{"formula": "Ru2TaWO8", "sg": "No. 44", "xc": "ML-r2SCAN", "bulk modulus [GPa]": 254}
{"formula": "Fe5Ir3Au2N10", "sg": "P-42m", "xc": "ML-r2SCAN", "bulk modulus [GPa]": 181}
{"formula": "AsPd6S7", "sg": "No. 1", "xc": "ML-r²SCAN+rVV10", "bulk modulus [GPa]": 95}
{"formula": "HfZr2PdFe2Al3", "sg": "No. 38", "xc": "ML-r2SCAN", "bulk modulus [GPa]": 130}